Machine-learning estimates for materials that may not exist

With ML-r²SCAN+U shifted to the HSE06 gap, we obtain for Ra2YbPuO6 (Cmm2, No. 35) an ideal solar cell efficiency for a 0.5 μm thick absorber with direct absorption only of 1.1 %.